Approximate values from a learned model for possibly hypothetical materials:

When the Ni₃Li₂C₄ (011̄1) surface in P3̄m1 is calculated with ML-r2SCAN meta-GGA, the surface energy is 0.84 J/m2.